Properties predicted by machine learning

triclinic Ge₉N₁₀O₈P₂ [No. 2], at T = 300 K | ML-r²SCAN | phonon thermal conductivity of the isotopically pure crystal: 15 W/m·K
Mo [Im-3m], dilute Rh solute | ML-r²SCAN | solution energy referenced to the solute's elemental chemical potential: 0.6 eV